Ag2TiO3 (C2/c)
functional: ML-r2SCAN
hole effective mass: 2.51 mₑ

tellurium in platinum at 500 K
functional: ML-r2SCAN
free energy change per solute atom on segregation from the bulk to grain boundaries: -0.78 eV

AuCu/germanium(110) contact
functional: ML-r2SCAN with HSE06 band edges
remark: this method failed a lab check
Schottky barrier Φ$_{n}$: 0.62 eV

sodium tantalate/sodium niobate, coherently strained to (001)-oriented SrTiO$_{3}$
functional: an ML model of a dielectric-dependent hybrid+SOC
remark: this method failed a lab check
conduction band lineup (NaNbO$_{3}$ measured from NaTaO$_{3}$): -0.77 eV

ZnMnCr4S8 (F-43m), (100) surface
functional: ML-r2SCAN
ionization potential (IP): 5.64 eV

ScIn$_{3}$N$_{4}$ (Cm)
functional: ML-r2SCAN
mean linear CTE at 300 K: 3.5 10⁻⁶/K

CaMg$_{3}$Be$_{2}$CdSe$_{2}$O$_{5}$ (C2)
functional: an ML model of an optimally tuned hybrid with spin-orbit coupling
estimated band-gap energy: 4.18 eV

hafnium nitride/3C-SiC(001) contact
functional: ML-r2SCAN
interface energy per unit area: 0.91 J m⁻²